Every entry in this file is a machine-learned estimate of what the listed functional would return, not a calculated or measured result. Some random noise has been added.

For an interstitial W atom placed at the titanium carbide-on-germanium(111) interface (remark: an idealized interface), the ML-r2SCAN dopant segregation energy (best interface site relative to the semiconductor interior, negative if the interface is preferred) is -3.50 eV.
Here the solute segregation energy (energy with the dopant at its preferred interface site less that with it in the semiconductor) for one Sn atom in place of a host Si atom at the CuGa$_{2}$ (relaxed from COD 1524302)/silicon(111) interface (remark: an idealized interface) is given by ML-r2SCAN as about -0.3 eV.
The ML-HSE06 pairing energy (energy cost of separating the pair) for neutral defects for calcium at a substitutional site complexed with oxygen at a substitutional site (CaGe–OGe) in α-germanium is 3.0 eV.
Our ML-HSE06 estimate of the binding energy (positive if they attract) (between neutral defects) for the complex formed by the Pd interstitial and substitutional Sb in cubic diamond (C) is about 1.4 eV.
With exchange and correlation described by ML-HSE06, the binding energy E$_b$ (energy cost of separating the pair) for neutral defects for a hafnium–vacancy defect pair ($\mathrm{Hf_{Ti}}$–$\mathrm{V_{Ti}}$) in rutile (TiO$_2$) is -0.1 eV.
At the ML-r2SCAN+rVV10 level, the work of separation after relaxation for molybdenum(110) on titanium nitride (110) with Cl impurities at 9.9e14 cm⁻² trapped beneath the film (remark: this method has passed no lab check, and failed one on pairs that react) is 1.5 J m⁻².
Q: What is the ML-HSE06 binding energy (positive if they attract) (between neutral defects) for a pair made of Ni incorporated on the Ge sublattice and vanadium incorporated on the Ge sublattice in zinc-blende Si0.5Ge0.5 (ordered alloy structure)? A: 0.7 eV.
Here the segregation energy per atom (most stable interface position minus a position inside the semiconductor) for an interstitial W atom sitting between the a-SiO$_{2}$ film and the germanium(100) surface (remark: an idealized interface; a learned potential made the glass) is given by ML-r2SCAN as -0.6 eV.
For one Zr atom in an interstitial position at the junction of nickel monosilicide and SiGe(100) (remark: an idealized interface), we find the ML-r2SCAN solute segregation energy (energy with the dopant at its preferred interface site less that with it in the semiconductor) to be -3.2 eV.
According to ML-HSE06, the binding energy (positive if they attract) (between neutral defects) for the Cr interstitial paired with a substitutional C impurity at the Ca site in CaF2 (Fm-3m) equals 5.08 eV.
